To the reader: each result here is what a machine-learned model estimates the named functional would give, not a calculation or measurement. Some random noise has been added.

The surrogate r2SCAN result for the interface segregation energy (referenced to the dopant inside the semiconductor, negative if the best interface site attracts it) of substitutional B on the Si site at an interface site in the Mo3Ge/Si(111) stack (remark: an idealized interface) is -0.8 eV.
System: an interface between MoSi2 and Ge(001) containing a single Fe interstitial (remark: an idealized interface); functional: surrogate r2SCAN; bulk-to-interface transfer energy (dopant energy at the best interface site minus that in the semiconductor): -3.1 eV.
The value we adopt for the surrogate r2SCAN interface segregation energy (lowest-energy interface site minus semiconductor bulk site) of In occupying one Ge site at the Zr2Rh/Ge(111) interface (remark: an idealized interface) is -0.6 eV.
Note on the amorphous Al0.5Ca0.5O0.91N0.23/Si3Ge(001) heterointerface hosting the Zn_i defect (remark: an idealized interface; a learned potential made the glass): segregation energy (best interface site versus semiconductor bulk, negative values favour pile-up) with surrogate r2SCAN is -1.5 eV.
The segregation energy per atom (most stable interface position minus a position inside the semiconductor) for the H interstitial in the interfacial region of Ti/SiGe(001) (remark: an idealized interface), according to surrogate r2SCAN, is -1.71 eV.
Here the minimum segregation energy (interface minus semiconductor interior, at the most favourable site) for a single Cl interstitial at the Si(111) face beneath a layer of Y5Ge3 (remark: an idealized interface) is given by surrogate r2SCAN as -5.0 eV.
For one O atom in an interstitial position at the interface of Si(110) with an overlayer of PdSi (remark: an idealized interface), we find the surrogate r2SCAN segregation energy (energy change on moving the dopant from inside the semiconductor to its most stable interface site) to be -0.6 eV.
For interstitial Ni where Ti2Ga3 meets Si(111) (remark: an idealized interface), the bulk-to-interface transfer energy (dopant energy at the best interface site minus that in the semiconductor) expected from surrogate r2SCAN is -1.2 eV.
Based on surrogate r2SCAN, the minimum segregation energy (interface minus semiconductor interior, at the most favourable site) for In occupying one Ge site at the CuSe2/Ge(111) interface (remark: an idealized interface) is estimated at about -0.6 eV.
The short answer is that the surrogate r2SCAN minimum segregation energy (interface minus semiconductor interior, at the most favourable site) for Mo at an interstitial site at the Si(111) face beneath a layer of Mg (remark: an idealized interface) is -1.0 eV.
We consider substitutional Te on the Ge site at the interface of PdCu on Ge(001) (remark: an idealized interface), for which the surrogate r2SCAN interfacial segregation energy is about -2.48 eV.
The surrogate r2SCAN dopant segregation energy (positive if the dopant prefers the semiconductor interior to every interface site) for an interface between Zr6FeAl2 and Si(001) containing S substituting for Si (remark: an idealized interface) is about -3.9 eV.
We report the surrogate r2SCAN best-site segregation energy (interface minus semiconductor interior) for a single Ni interstitial located at the Si(111)/MgPd boundary (remark: an idealized interface) as -1.35 eV.
This section concerns an interstitial Ni atom at the plane of contact between amorphous HfSiO4 and Si(001) (remark: an idealized interface; a learned potential made the glass), whose segregation energy (negative when the best interface site is more stable than a site inside the semiconductor) in surrogate r2SCAN is 0.16 eV.
Surrogate r2SCAN segregation energy for the Se-on-Si substitution at the interface that SiGe(110) forms with TiSi (remark: an idealized interface): -2.7 eV.
